Learned estimates of DFT results for possibly hypothetical materials (not calculations):

TiS₂–monolayer BiOI interface; ML-r2SCAN+rVV10 with HSE06 band edges (remark: this method failed a lab check); electron barrier 1.06 eV
Ti(0001) on TiO2(101) (rutile structure); ML-r2SCAN+rVV10 with HSE06 band edges; electron barrier 0.38 eV